Output of a DFT surrogate for materials that may not exist:

Crystal  Theory  Remark  n-SBH [eV]
Ni(110)–single-layer PtTe2 interface  ML-r2SCAN+rVV10 with HSE06 band edges  this method failed a lab check  0.99
PdBi2–single-layer WSSe (Se side down) interface  ML-r2SCAN+rVV10 with HSE06 band edges  this method failed a lab check  0.66
monolayer WSi2N4 on Td-WTe2  ML-r2SCAN+rVV10 with HSE06 band edges  this method failed a lab check  1.58
Os(0001)–single-layer Bi2Se3 interface  ML-r2SCAN+rVV10 with HSE06 band edges  this method failed a lab check  -0.65
monolayer antimonene on AuAl2(111)  ML-r2SCAN+rVV10 with HSE06 band edges  this method failed a lab check  0.73
monolayer Bi2Se3 on IrTe2  ML-r2SCAN+rVV10 with HSE06 band edges  this method failed a lab check  -0.40
Ag(111)–single-layer PdS2 interface  ML-r2SCAN+rVV10 with HSE06 band edges  this method failed a lab check  0.44
TaC(100)–single-layer WSi2N4 interface  ML-r2SCAN+rVV10 with HSE06 band edges  this method failed a lab check  0.39
Re(0001)–single-layer SnO interface  ML-r2SCAN+rVV10 with HSE06 band edges  this method failed a lab check  1.59
Cu(100)–single-layer PdS2 interface  ML-r2SCAN+rVV10 with HSE06 band edges  this method failed a lab check  0.58
Sn(101)–single-layer GaSe interface  ML-r2SCAN+rVV10 with HSE06 band edges  this method failed a lab check  0.83
Sn(101)–single-layer PtTe2 interface  ML-r2SCAN+rVV10 with HSE06 band edges  this method failed a lab check  0.70